Surrogate-model predictions

[ML-r²SCAN+rVV10] Pca21 HfO2(210) on C2/c SnNb2O6(100): work of separation per unit area = 1 J/m^2
[ML-r²SCAN+rVV10] NaCl-type LaBi(100) on top of tetragonal FeF2(001) (remark: this method failed a lab check: work of separation): work of separation per unit area = 1.81 J/m^2
[ML-r²SCAN+rVV10] orthorhombic Pt2Ge3(100) on top of tetragonal Sn(110): work of separation per unit area = 2.1 J/m^2
[ML-r²SCAN+rVV10] cubic ScAs(100) on top of cubic HoTl(111): work of separation per unit area = 1.37 J/m^2
[ML-r²SCAN+rVV10] pyrite-type CuS2(100) on top of orthorhombic Ni2Ge(100): work of separation per unit area = 1.48 J/m^2
[ML-r²SCAN+rVV10] hexagonal GaN(10-10) on top of tetragonal SrMoO4(001): work of separation per unit area = 0.86 J/m^2
[ML-r²SCAN+rVV10] cubic BaMoO3(110) on top of cubic PbTe(110) (remark: this method failed a lab check: work of separation): work of separation per unit area = 0.69 J/m^2
[ML-r²SCAN+rVV10] trigonal IrGe4(10-10) on top of β-Ba2TiO4(001) (remark: this method failed a lab check: work of separation): work of separation per unit area = 1.13 J/m^2
[ML-r²SCAN+rVV10] orthorhombic Ba2PdF6(100) on top of cubic Ag3PO4(100): work of separation per unit area = 0.89 J/m^2
[ML-r²SCAN+rVV10] CsCl-type NdCd(110) on top of rhombohedral CuRhO2(10-14) (remark: this method failed a lab check: work of separation): work of separation per unit area = 3.77 J/m^2
[ML-r²SCAN+rVV10] tetragonal Nb4N5(001) on top of cubic HfN(100): work of separation per unit area = 3.52 J/m^2
[ML-r²SCAN+rVV10] P6/mmm ThNi2(0001) on P4/mmm NbIr(100): work of separation per unit area = 4.81 J/m^2
[ML-r²SCAN+rVV10] orthorhombic PdGe(111) on top of tetragonal Ta2Se(001): work of separation per unit area = 0.96 J/m^2
[ML-r²SCAN+rVV10] cubic YIr2(111) on top of rock-salt InTe(100): work of separation per unit area = 2.55 J/m^2
[ML-r²SCAN+rVV10] monoclinic SrBi2O4(100) on top of orthorhombic BaCeO3(001): work of separation per unit area = 0.52 J/m^2
[ML-r²SCAN+rVV10] cubic CsPbBr3(110) on top of hexagonal InGaO3(0001): work of separation per unit area = 0.57 J/m^2